{"compound": "CaCo(CS3)2", "space_group": "R-3, rhombohedral", "system": "(0001)-oriented surface", "method": "ML-r2SCAN+U", "filled surface states above valence top [eV]": 0.181}
{"compound": "Rb2Sc2NpSe6", "space_group": "C2/m, monoclinic", "system": "(0 0 1)-oriented surface", "method": "ML-r2SCAN+rVV10", "filled surface states above valence top [eV]": 0.138}
{"compound": "Mn2BiInS5", "space_group": "Pnma, orthorhombic", "system": "(1 0 0)-oriented surface", "method": "ML-r2SCAN meta-GGA", "filled surface states above valence top [eV]": 0.185}
{"compound": "TaON", "space_group": "C2/m", "system": "(110) surface", "method": "ML-r2SCAN meta-GGA", "filled surface states above valence top [eV]": 0.234}